These calculated values have been blurred a little, so none is exact

compound & symmetry & system & theory & transition level above valence band (0/-1) [eV] \\
\hline
monoclinic hafnium oxide & P2$_1$/c & Ta$_{Hf}$–Sc$_{Hf}$ & approximate DFT-HSE06 & 5.45 \\